ML estimates (not first-principles results):

ML-r²SCAN+rVV10 with HSE06 band edges run on Fd-3m ScNi2(110) on Im-3 IrP3(110) (remark: this method failed a lab check) finished: electron barrier height = 1.01 eV
ML-r²SCAN+rVV10 with HSE06 band edges run on P63/mmc MnBi(10-10) on I-42d CuInS2(110) (remark: this method failed a lab check) finished: electron barrier height = 0.16 eV
ML-r²SCAN+rVV10 with HSE06 band edges run on face-centered cubic Pd(111)/cubic InAs(110) (remark: this method failed a lab check) finished: electron barrier height = -0.39 eV
ML-r²SCAN+rVV10 with HSE06 band edges run on cubic BaNbO₃(100)/tetragonal Pb₂ZrTiO₆(110) [perovskite (100)] (remark: this method failed a lab check) finished: electron barrier height = 0.29 eV
ML-r²SCAN+rVV10 with HSE06 band edges run on cubic TbHg(111)/monoclinic InTaO₄(010) (remark: this method failed a lab check; 4f levels left out) finished: electron barrier height = 0.97 eV
ML-r²SCAN+rVV10 with HSE06 band edges run on Cmcm NiB(110) on Pnma LaRhO3(001) (remark: this method failed a lab check) finished: electron barrier height = 0.95 eV
ML-r²SCAN+rVV10 with HSE06 band edges run on Fm-3m CoSi2(111) on Fm-3m HoN(100) (remark: this method failed a lab check; 4f levels left out) finished: electron barrier height = -0.19 eV
ML-r²SCAN+rVV10 with HSE06 band edges run on fcc Cu(110)/monoclinic Ba₂TiO₄(101̄) (remark: this method failed a lab check) finished: electron barrier height = 2.03 eV
ML-r²SCAN+rVV10 with HSE06 band edges run on monoclinic Ni₃Sn₄(100)/cubic Ba₂MgWO₆(110) (remark: this method failed a lab check) finished: electron barrier height = 0.57 eV
ML-r²SCAN+rVV10 with HSE06 band edges run on Fm-3m LaSe(100) on Fddd RuGa2(010), fit 2 (remark: this method failed a lab check) finished: electron barrier height = 0.79 eV
ML-r²SCAN+rVV10 with HSE06 band edges run on cubic FeNi₃(110)/bixbyite Gd₂O₃(110) (remark: this method failed a lab check; 4f levels left out) finished: electron barrier height = 1.67 eV
ML-r²SCAN+rVV10 with HSE06 band edges run on tetragonal TiAl₃(112)/hexagonal SrIn₂P₂(0001) (remark: this method failed a lab check) finished: electron barrier height = 0.92 eV